# Properties predicted by machine learning (not calculations)

formula; symmetry; case; functional; E_f (close antisite pair) [eV]
Au7LaZn5; No. 44; pair of La_Zn and Zn_La antisite defects, charge: 0; ML-r2SCAN; 1.89
Al32Ge4Na5; No. 99; pair of Ge_Na and Na_Ge antisite defects, charge: 0; ML-r2SCAN; 1.30
SnTiO4; P2/c; Ti and Sn on each other's sites, charge: 0; ML-r2SCAN+U; 0.01
Nb2Ni4O9; No. 165; pair of Ni_Nb and Nb_Ni antisite defects, charge: 0; ML-r2SCAN; 1.68
GaO3Ti; No. 12; pair of O_Ti and Ti_O antisite defects, charge: 0; ML-r2SCAN; 9.40
Cd2Hg; No. 139; pair of Hg_Cd and Cd_Hg antisite defects, charge: 0; ML-r2SCAN; 0.24
Ni7PtFe8; P-1; Ni and Pt on each other's sites, charge: 0; ML-r2SCAN; -0.13
Mg4O3; No. 220; pair of O_Mg and Mg_O antisite defects, charge: 0; ML-r2SCAN+rVV10; 5.10
BaTi2O5; Pnma; Ba and Ti on each other's sites, charge: 0; ML-r2SCAN; 4.85
LaS3Ti; No. 62; pair of Ti_La and La_Ti antisite defects, charge: 0; ML-r2SCAN; 2.73
BSi3Ti2; No. 20; pair of B_Si and Si_B antisite defects, charge: 0; ML-r2SCAN; 1.89
NiRu3; No. 187; pair of Ni_Ru and Ru_Ni antisite defects, charge: 0; ML-r2SCAN; -0.17